Surrogate-model predictions

formula & space group & system & method & remark & result \\
\hline
orthorhombic HfO$_{2}$ & Pca2$_{1}$ & vacancy-mediated Mn diffusion on the Hf sublattice, polar orthorhombic, -4 charge state & ML-predicted DFT-r2SCAN & - & migration barrier 2.68 eV \\
m-ZrO$_{2}$ & - & (Li$_\text{i}$ + La$_\text{Zr}$) complex & surrogate DFT-HSE06 & shallow levels aren't counted & E(+1/+2) - E$_{VBM}$ 0.27 eV \\
AlN & - & (Li$_\text{i}$ + As$_\text{N}$) complex & surrogate DFT-HSE06 & - & association energy for As$_\text{N}^{0}$ + Li$_\text{i}^{+1}$ -> (As$_\text{N}$–Li$_\text{i}$)$^{+1}$ (positive means attraction) 0.23 eV \\
alpha-quartz SiO$_{2}$ & P3$_{2}$21 & (Cu$_\text{i}$ + B$_\text{Si}$) complex & surrogate DFT-HSE06 & - & association energy for B$_\text{Si}^{0}$ + Cu$_\text{i}^{+1}$ -> (B$_\text{Si}$–Cu$_\text{i}$)$^{+1}$ (positive means attraction) 2.52 eV \\
hexagonal SiC & P6$_{3}$mc & migration of the As interstitial, 4H, +1 charge state & estimated DFT-HSE06 & - & migration barrier 2.45 eV \\
Si & - & (Mn$_\text{i}$ + C$_\text{Si}$) complex & ML-DFT-HSE06 & - & association energy for C$_\text{Si}^{0}$ + Mn$_\text{i}^{0}$ -> (C$_\text{Si}$–Mn$_\text{i}$)$^{0}$ (positive means attraction) 0.19 eV \\
β-Si3N4 & P63/m & B on Si's site next to Fe on Si's site & ML-DFT-HSE06 & shallow levels aren't counted & E(0/+1) - E$_{VBM}$ 0.23 eV \\
cubic C & Fd-3m & (Te$_\text{C}$ + O$_\text{C}$) complex & ML-estimated DFT-HSE06 & shallow levels aren't counted & E(0/+1) - E$_{VBM}$ 2.62 eV \\